Estimates for ideal, clean interfaces

According to ML-predicted r2SCAN+rVV10, Re(0001) on Sr-ended SrVO3(001) (cubic perovskite structure) (remark: this method has passed no lab check, and failed one on pairs that react) has an interfacial cleavage energy of 1.18 J m⁻².
According to ML-predicted r2SCAN+rVV10, tetragonal CoPt(101) covered by MgCu2-type ZrW<sub>2</sub>(111) has a work of separation (WoS) of 5.28 J m⁻².
At the ML-predicted r2SCAN+rVV10 level, trigonal Co<sub>2</sub>AlSi<sub>2</sub>(11-20) covered by orthorhombic Y<sub>4</sub>C<sub>5</sub>(010) shows a work of separation (WoS) of 2.74 J m⁻².
According to ML-predicted r2SCAN+rVV10, P6/mmm TaB2(10-11) on Ibam Ba2ZnBi2(011) (remark: this method failed a lab check: work of separation) has a work of separation (WoS) of 1.33 J m⁻².
According to ML-predicted r2SCAN+rVV10, Fm-3m LaSb(100) on I4/mmm Na4OI2(001) (remark: this method failed a lab check: work of separation) has a work of separation (WoS) of 0.54 J m⁻².
According to ML-predicted r2SCAN+rVV10, cubic SrS(100) covered by tetragonal Ba<sub>2</sub>Nb<sub>5</sub>O<sub>9</sub>(001) (remark: this method failed a lab check: work of separation) has a work of separation (WoS) of 1.81 J m⁻².
According to ML-predicted r2SCAN+rVV10, cubic HfN(100) covered by orthorhombic PtGe<sub>2</sub>(110) has a work of separation (WoS) of 1.82 J m⁻².
According to ML-predicted r2SCAN+rVV10, monoclinic Ta<sub>6</sub>S(001) covered by tetragonal Sn(110) has a work of separation (WoS) of 3.49 J m⁻².
At the ML-predicted r2SCAN+rVV10 level, cubic CaS(100) covered by cubic Pd<sub>3</sub>Sn(111) (remark: this method failed a lab check: work of separation) shows a work of separation (WoS) of 0.91 J m⁻².
According to ML-predicted r2SCAN+rVV10, tetragonal MgF<sub>2</sub>(100) covered by face-centered cubic Al(111) (remark: this method failed a lab check: work of separation) has a work of separation (WoS) of 0.23 J m⁻².
At the ML-predicted r2SCAN+rVV10 level, orthorhombic InS(010) covered by InSe(0001) [P6<sub>3</sub>/mmc] shows a work of separation (WoS) of 0.21 J m⁻².
According to ML-predicted r2SCAN+rVV10, cubic Co<sub>2</sub>MnSi(111) covered by hexagonal Zr<sub>5</sub>Si<sub>3</sub>(0001) has a work of separation (WoS) of 4.11 J m⁻².
According to ML-predicted r2SCAN+rVV10, R-3m BaTiF6(10-10) on C2/c YNbO4(010) has a work of separation (WoS) of 0.63 J m⁻².
According to ML-predicted r2SCAN+rVV10, hexagonal Nb<sub>2</sub>AlC(0001) covered by hexagonal MnAs(10-10) has a work of separation (WoS) of 3.16 J m⁻².
According to ML-predicted r2SCAN+rVV10, Pna21 CdP2(100) on Fm-3m LiCl(100) has a work of separation (WoS) of 0.32 J m⁻².
According to ML-predicted r2SCAN+rVV10, tetragonal Ir<sub>3</sub>Si(001) covered by hexagonal Ti(10-11) has a work of separation (WoS) of 6.53 J m⁻².